Machine-learning estimates, not calculations

With ML-predicted HSE06, we obtain for the Be_Hf-O_i complex in monoclinic HfO2 (remark: shallow levels aren't counted) a charge transition level (-2/-4) below the conduction band minimum of 2.62 eV.